Rough figures, taken from calculations and perturbed at random

With approximate r²SCAN, we obtain for F migration by the vacancy mechanism in GeO2 (space group P3121) (α-quartz, on O's site, paired with a vacancy of O, charge +3) (remark: The guest and the vacancy have formal charges of one sign, so they may repel, and be kept together only by the definition; In r2SCAN a form with the empty site further from the guest, or the host further rearranged, lies up to 0.2 eV below the lowest compact form) a migration energy (E_m) parallel to [0 0 1] of 2.52 eV.

Calculations on Zn migration by the interstitial mechanism in SnO2 (space group P42/mnm) (rutile, charge +2) with approximate r²SCAN (remark: The lowest form's or the saddle's largest moves, in the smaller cell and then in HSE06, add up to over 0.8 Å, so HSE06's value is less sure) yield a migration energy (E_m) parallel to [0 0 1] of 0.15 eV.